a-SiO2/CsO_x/a-HfO2 was studied in ML-r2SCAN (remark: a learned potential made the glass; this method failed a lab check; the HfO2 is largely crystalline), where its Vt shift equals -2.185 V.

a (121)-oriented Ba3Mg4O7 surface (space group Immm) (from the bulk band edges) was studied in ML-r2SCAN, where its ionisation energy equals 3.86 eV.